Estimates from a network trained on simulations:

Task: estimate the ML-DFT-r2SCAN result for Ag6AuIn (P4/mmm).
Answer: rms Fermi velocity 12.2 ×10⁵ m/s

Q: What does ML-DFT-r2SCAN give for Ba2ScFe7 (P-4m2)?
A: The rms Fermi velocity is 2.50 ×10⁵ m/s.

Task: estimate the ML-DFT-r2SCAN result for La2ZnMg3Ge4 (P4mm).
Answer: rms Fermi velocity 6.14 ×10⁵ m/s

Task: estimate the ML-DFT-r2SCAN result for Sr3Mg6In4Ni (Pnma).
Answer: rms Fermi velocity 4.02 ×10⁵ m/s